Machine-learning estimates for real and hypothetical materials (not calculations).

Zr6Zn16Al7 (space group Fm-3m) by ML-r²SCAN -> bulk modulus B 114 GPa
Co2Cu2PtO5 (space group C2) by ML-r²SCAN -> bulk modulus B 162 GPa